# Approximate values from a learned model

We ran ML-HSE06 hybrid DFT on Zn₃O₂(PO₄) [P1̄, no. 2] and found that its predicted energy band gap is 3.16 eV. We ran ML-HSE06 hybrid DFT on RbTlIn2Br4 [P2/m] and found that its predicted energy band gap is 2.36 eV.